{"formula": "Ti4Co3", "sg": "I4/mmm", "xc": "ML-PBEsol with spin–orbit coupling", "phonon-limited resistivity at 300 K [μΩ cm]": 26}